Machine-learning estimates, not calculations

* 4H-SiC, first-neighbour pair formed by one Ru atom in place of a host Si atom and P on the C sublattice: ML-predicted HSE06 binding energy for P_C(+1) + Ru_Si(-1) → P_C–Ru_Si(0) 1.08 eV
* BN in F-43m, first-neighbour pair formed by a vacancy left by a missing N atom and Hf on the B sublattice: ML-predicted HSE06 binding energy (positive if they attract) (Hf_B(+1) + v_N(+2) → Hf_B–v_N(+3)) 0.77 eV
* monoclinic HfO2, first-neighbour pair formed by the Lu_Hf substitutional defect and Li occupying one Hf site: ML-predicted HSE06 binding energy (positive if they attract) (Li_Hf(+1) + Lu_Hf(+1) → Li_Hf–Lu_Hf(+2)) 0.83 eV
* zinc-blende InP, substitutional C on the In site directly beside Hf on the In sublattice: ML-HSE06 neutral-state association energy 0.64 eV
* wurtzite GaN, complex of Mn substituting for Ga and S replacing a N atom: ML-estimated HSE06 charge-conserving binding energy for Mn_Ga(-1) + S_N(+1) → Mn_Ga–S_N(0) 0.85 eV
* silicon, complex of a Li atom at an interstitial site and a Ni interstitial: ML-estimated HSE06 complex binding energy with E_F at the conduction band's bottom 0.08 eV
* rock-salt MgO, As-on-O substitution adjacent to the V_O defect: estimated HSE06 pair binding energy (As_O(-1) + v_O(0) → As_O–v_O(-1)) 0.61 eV
* diamond-cubic Ge in Fd-3m, Li interstitial in the first coordination shell of Se at a site normally held by Ge: estimated HSE06 neutral binding energy 0.16 eV
* sinoite (Si2N2O), complex of I replacing a N atom and a H atom at an interstitial site: estimated HSE06 binding energy (positive if they attract) (between neutral defects) 1.76 eV
* bixbyite In2O3 in Ia-3, interstitial Be atom next to one Ca atom in place of a host In atom: ML-HSE06 binding energy for all-neutral constituents 3.24 eV
* α-BeO, Ge on Be's site next to Ge on Be's site: surrogate HSE06 binding energy associated with Ge_Be(+2) + Ge_Be(+2) → Ge_Be–Ge_Be(+4) -2.96 eV
* alpha-Al2O3 in R-3c, Be on Al's site next to interstitial vanadium (V, which isn't a vacancy): ML-estimated DFT-HSE06 binding energy (positive if they attract) (Be_Al(-1) + vanadium_i(+3) → Be_Al–vanadium_i(+2)) 2.54 eV
* zinc-blende CdTe, first-neighbour pair formed by an extra Na atom between lattice sites and Si at a site normally held by Cd: estimated HSE06 binding energy (positive if they attract) (Si_Cd(0) + Na_i(+1) → Si_Cd–Na_i(+1)) 0.25 eV
* 2H-WSe2 in P63/mmc, Sb_W substitution next to Ti at a W site: ML-HSE06 pair binding energy (Sb_W(-1) + Ti_W(-1) → Sb_W–Ti_W(-2)) -0.39 eV
* monoclinic ZrO2, S_O-Ni_i pair: ML-HSE06 complex binding energy for total charge -1 0.62 eV
* SiGe, ordered as zinc blende (the real alloy is random), P on Ge's site next to interstitial C: ML-HSE06 fixed-charge binding energy for P_Ge(+1) + C_i(-1) → P_Ge–C_i(0) 0.94 eV
* w-AlN, nearest-neighbor pair of a Si_N substitution and B on the Al site: ML-estimated HSE06 binding energy of the complex formed via B_Al(0) + Si_N(+3) → B_Al–Si_N(+3) 2.79 eV
* CuAu-type InGaAs2, complex of one Mg atom in place of a host In atom and a single Sc atom replacing Ga at nearest-neighbour separation, an ordered alloy: ML-HSE06 binding energy (positive if they attract) (between neutral defects) -0.01 eV
* β-Ga2O3 in C2/m, single C atom replacing O immediately neighbouring the V_Ga defect: ML-estimated HSE06 fixed-charge binding energy (q = +4) 7.1 eV
* Hf0.5Zr0.5O2 in hafnia's polar orthorhombic form, with Hf and Zr in alternate (001) planes, Al on Zr's site next to interstitial N: surrogate HSE06 pair binding energy for a Fermi level at the conduction band's bottom 0.13 eV
* zinc-blende GaAs in F-43m, carbon substituting for arsenic next to niobium in place of one gallium atom: ML-HSE06 pair binding energy for a Fermi level at mid-gap 0.39 eV
* zincite (ZnO), nearest-neighbor pair of substitutional manganese on the zinc sublattice and lithium in place of one zinc atom: ML-HSE06 charge-neutral pair binding energy 1.46 eV
* α-quartz SiO2, substitutional Ba on the Si site and the V_O defect side by side: surrogate HSE06 binding energy associated with Ba_Si(0) + v_O(+2) → Ba_Si–v_O(+2) 4.62 eV
* rhombohedral LaAlO3 in R-3c, Cu substituting for Al adjacent to one Li atom in place of a host La atom: ML-predicted HSE06 binding energy in the neutral charge state 0.91 eV
* zircon-type HfSiO4, Be substituting for Hf and Sc on the Si sublattice side by side: surrogate HSE06 pair binding energy at total charge +1 1.85 eV
* bixbyite Sc2O3, nearest-neighbor pair of Zr on the Sc site and a Ge_Sc substitution: surrogate HSE06 pair binding energy for a Fermi level at the conduction band's bottom 0.16 eV
* bulk 2H-MoS2, substitutional C on the Mo site directly beside an interstitial Ni atom: ML-estimated HSE06 charge-neutral pair binding energy 1.72 eV
* β-Si3N4 in P63/m, nearest-neighbor pair of tin substituting for silicon and hafnium at a silicon site: ML-estimated HSE06 binding energy evaluated at mid-gap -0.1 eV
* zinc-blende GaP, first-neighbour pair formed by Mo at a site normally held by Ga and C substituting for Ga: estimated HSE06 binding energy associated with C_Ga(+1) + Mo_Ga(0) → C_Ga–Mo_Ga(+1) 0.3 eV
* litharge-type SnO, Ta on Sn's site next to interstitial Fe: estimated HSE06 pair binding energy for a Fermi level at mid-gap -0.31 eV
* quartz-type GeO2, Y on Ge's site next to interstitial Co: surrogate HSE06 binding energy (positive if they attract) (Y_Ge(-1) + Co_i(+2) → Y_Ge–Co_i(+1)) 2.15 eV
* A-type La2O3, V_O-K_i complex: ML-predicted HSE06 binding energy (positive if they attract) (Fermi level at mid-gap) -0.05 eV